We used a machine-learned model to estimate what the named method would give for every value below; these are not calculations or measurements. Some random noise has been added.

The relaxed work of separation for the Cu(001)-on-rock salt-type ZrC(110) interface carrying 10.2 B atoms per square nanometre (remark: not checked against measurements), according to ML-r2SCAN, is 2.25 J/m².
According to ML-r2SCAN, the separation energy per unit area (after relaxation, impurity kept on the side that minimizes the energy) for the Al3Sc(111)/NbB(010) (CrB structure) interface after the addition of an amount of F equivalent to 1/4 ML (remark: not checked against measurements) equals 2.53 J/m².
Here the work of adhesion (energy per area to part the interface into relaxed surfaces, leaving the impurity where the energy is lower) for NiAl(110) in contact with Y-ended YB2(11-21) (aluminium diboride structure) across an interface containing 1.2e15 F atoms per square centimetre (remark: not checked against measurements) is given by ML-r2SCAN as about 0.36 J/m2.
Result for an overlayer of Ru(0001) on Ti-ended tetragonal perovskite-type PbTiO3(100) with 1.1e15 Mg atoms per square centimetre at the buried interface (remark: not checked against measurements), ML-r2SCAN level, relaxed film-substrate work of separation: 1.5 J/m².
With ML-r2SCAN+rVV10, the work of separation after relaxation for a layer of Ag(001) on a substrate of B-type pentoxide-type Nb2O5(111) with an amount of C equivalent to 1/2 ML sandwiched between them (remark: this method failed a lab check: a work of adhesion's change between two substrates) is about 0.6 J/m2.
